Estimates, from a fitted model

# ML-estimated atomic volume [Å³]; ML-estimated point of fusion [kelvins]; ML-estimated heat of formation [eV/atom]; ML-estimated thermal conductivity κ [W/m·K]; ML-estimated bulk modulus K [GPa]
NdCu4Pd (F-43m): 15.29 1318 -0.32 32.4 116
TiH5Br3N5: 14.56 446 -0.33 1.70 13.1
CoH₇C₂NBr₂Te₂: 15.67 546 -0.25 1.17 13.6
Ca₃Ru₂Si₃O₁₂: 11.03 1837 -2.8 5.5 155
Si₃Ag₂Ge₃ (No. 134): 19.51 872 0.06 7.8 81
CuIn₀.₈Al₀.₂Te₂: 29.0 1074 -0.36 2.63 44.7
C₆H₅ZnIr₈: 10.50 1215 0.09 13.4 177
Bi₂K₃P₃S₁₂: 26.0 882 -0.69 0.78 19.3